# Machine-learning estimates for real and hypothetical materials (not first-principles results)

formula  space group  system  theory  surface energy per unit area [J/m^2]
Rh3Sm7  #186  (10-10) face  ML-r²SCAN+rVV10  1.15
Li3BaPtS3  Fd-3m  (210) surface  ML-r²SCAN+rVV10  0.60
MgCdTe2  R3m  (11-20) surface  ML-r2SCAN  0.32
Mg3O7Ti2  #36  (110) face  ML-r²SCAN+rVV10  1.48